Machine-learning estimates, not calculations

m-hafnium dioxide, (Sr_Hf + Mn_i) complex by surrogate HSE06 → binding energy (positive if they attract) (between neutral defects) 5.15 eV